Surrogate-model predictions

According to ML-predicted r2SCAN, migration of the silver interstitial in diamond-cubic C (Fd-3m) (q=0) has a migration barrier of 2.05 eV.
According to surrogate HSE06, the bromine-vacancy pair (Br_O–Vac_Hf) in monoclinic HfO2 has a pairing energy (energy released on pairing) for Fermi level at the host's own trapped hole's level of 1.36 eV.
At the surrogate HSE06 level, the germanium-tantalum pair (Ge_Al–Ta_Al) in α-Al2O3 (R-3c) (remark: shallow levels aren't counted) shows a (2+/1+) CTL above the VBM of 4.28 eV.
At the ML-HSE06 level, S on O's site next to W on Hf's site in HfZrO4 (Pc) (an ordered alloy) shows a pairing energy (energy released on pairing) for neutral defects of 0.62 eV.
According to ML-HSE06, the bismuth-palladium pair (Bi_Si–Pd_Si) in diamond cubic Si (Fd-3m) has a pairing energy (energy released on pairing) for neutral defects of 0.82 eV.
According to ML-HSE06, the fluorine-potassium pair (F_i–K_i) in Ge-I has a pairing energy (energy released on pairing) for neutral defects of 1.33 eV.
According to ML-estimated HSE06, the carbon-nitrogen pair (C_Si–N_Ge) in zincblende SiGe (alloy in an ordered configuration) (remark: shallow levels aren't counted) has a (0/1-) CTL above the VBM of 0.65 eV.
According to estimated HSE06, migration of the nitrogen interstitial in zincblende AlAs (F-43m) (q=-3) has a migration barrier of 1.64 eV.
According to ML-estimated HSE06, Sn on Ti's site next to Zn on Ti's site in rutile TiO2 (P42/mnm) (remark: shallow levels aren't counted) has a (1+/0) CTL above the VBM of 0.26 eV.
At the ML-predicted HSE06 level, the silver-hafnium pair (Ag_Zr–Hf_Zr) in baddeleyite (ZrO2) shows a pairing energy (energy released on pairing) for Ag_Zr (q = -1) + Hf_Zr (q = 0) ⇌ (Ag_Zr-Hf_Zr) (q = -1) of 0.04 eV.
According to ML-HSE06, a pair made of B on the Zn site and C on the Zn site in ZnTe (F-43m, no. 216) (remark: shallow levels aren't counted) has a (1+/1-) CTL above the VBM of 1.56 eV.
According to estimated HSE06, Hf on Ga's site next to Li on Ga's site in InGaZnO4 (P2/m) (an ordered alloy) has a pairing energy (energy released on pairing) for Hf_Ga (q = +1) + Li_Ga (q = -2) ⇌ (Hf_Ga-Li_Ga) (q = -1) of 1.04 eV.
According to ML-estimated HSE06, the calcium-magnesium pair (Ca_Sn–Mg_Sn) in cassiterite (SnO2) has a pairing energy (energy released on pairing) for Ca_Sn (q = 0) + Mg_Sn (q = 0) ⇌ (Ca_Sn-Mg_Sn) (q = 0) of 1.79 eV.
According to ML-estimated HSE06, a pair made of carbon substituting for silicon and a vanadium interstitial in α-quartz SiO2 has a pairing energy (energy released on pairing) for neutral defects of 1.84 eV.
According to ML-estimated r2SCAN, migration of the palladium interstitial in rocksalt MgO (Fm-3m) (q=+1) has a migration barrier of 0.51 eV.
At the estimated HSE06 level, the tin-copper pair (Sn_Sr–Cu_i) in antiferrodistortive SrTiO3 shows a pairing energy (energy released on pairing) for neutral defects of 0.36 eV.
According to surrogate HSE06, the beryllium-sodium pair (Be_Ga–Na_i) in zincblende GaAs (F-43m) has a pairing energy (energy released on pairing) for Be_Ga (q = -1) + Na_i (q = +1) ⇌ (Be_Ga-Na_i) (q = 0) of 0.34 eV.
According to ML-estimated HSE06, the chlorine-silicon pair (Cl_N–Si_Al) in wurtzite AlN (P63mc) has a pairing energy (energy released on pairing) for Cl_N (q = 0) + Si_Al (q = -1) ⇌ (Cl_N-Si_Al) (q = -1) of 1.58 eV.
According to estimated HSE06, the bismuth-nitrogen pair (Bi_C–N_Si) in 4H-SiC has a pairing energy (energy released on pairing) for Bi_C (q = -1) + N_Si (q = -1) ⇌ (Bi_C-N_Si) (q = -2) of 2.1 eV.
At the estimated HSE06 level, the carbon-nitrogen pair (C_Ga–N_P) in cubic GaP (remark: shallow levels aren't counted) shows a (1+/0) CTL above the VBM of 1.19 eV.
According to estimated HSE06, the zinc-nickel pair (Zn_Cu–Ni_i) in cuprite (Cu2O) has a pairing energy (energy released on pairing) for Zn_Cu (q = +1) + Ni_i (q = 0) ⇌ (Zn_Cu-Ni_i) (q = +1) of 0.26 eV.
At the ML-predicted HSE06 level, Mo on Ga's site next to interstitial Mn in β-Ga2O3 (C2/m) shows a pairing energy (energy released on pairing) for Mo_Ga (q = 0) + Mn_i (q = +1) ⇌ (Mo_Ga-Mn_i) (q = +1) of 0.39 eV.
According to ML-estimated HSE06, Cd on Zn's site next to Nb on Zn's site in wurtzite ZnO (P63mc) has a pairing energy (energy released on pairing) for Cd_Zn (q = 0) + Nb_Zn (q = +1) ⇌ (Cd_Zn-Nb_Zn) (q = +1) of 0.14 eV.
According to surrogate HSE06, the lanthanum-scandium pair (La_Ga–Sc_Ga) in wurtzite GaN has a pairing energy (energy released on pairing) for neutral defects of 0.03 eV.